formula & space group & method & estimated E$_{g}$ [eV] \\
\hline
CdZnSi2As4 & Pc & ML-hybrid DFT (HSE06) & 1.73 \\
As1 Ga6 P5 & C222 & ML-G0W0 with spin-orbit coupling & 2.15 \\